compound  symmetry  case  functional  remark  result
Sr2PCl  R-3m  -  ML-r²SCAN  -  electronic part of the relative permittivity at the r²SCAN level 4.69
crystalline TaW gate on a-ZrO2  -  -  ML-r²SCAN  a learned potential made the glass  work of separation with slabs frozen at the interface geometry 3.58 J m-2
BiScTe3  R3m  Sb on Te's site, in the growth that favours it most  ML-r²SCAN+rVV10 with HSE06 band edges  further charges may be stable  defect formation enthalpy with the Fermi energy at midgap -0.04 eV
orthorhombic Zn2Be3TeO4 (0 1 0) surface  No. 44  -  ML-r²SCAN  -  specific surface energy 0.65 J m-2
P2S2O  P-3m1  -  ML-HSE  -  predicted bandgap 1.99 eV
cubic ReW31 (1 1 1) surface  No. 225  -  ML-r²SCAN  -  specific surface energy 3.72 J m-2
cubic Li5Se8  No. 216  -  ML-r²SCAN  without LO-TO splitting  highest-frequency Γ mode without LO–TO splitting 342 cm-1
amorphous silicon-boron-carbon (5 at.% Si, 21 at.% B and 74 at.% C, density 2.551 g/cm³)  -  -  ML-r²SCAN+rVV10  a learned potential made the glass  formation energy 0.50 eV atom⁻¹
monoclinic Ir4Se2O (0 0 1) surface  No. 12  -  ML-r²SCAN  -  electron work function 5.29 eV
orthorhombic AuRh2Pt2Sc2Mg  No. 47  -  ML-r²SCAN  -  predicted bandgap 0.00 eV
Si0.1875Ge0.8125/InP on GaAs(110)  -  -  ML-HSE06 + SOC  this method failed a lab check  conduction band offset E_c(InP) − E_c(Si0.1875Ge0.8125) -0.04 eV
Sr3IrAu  C2/m  -  ML-r²SCAN  -  E_f -0.45 eV atom⁻¹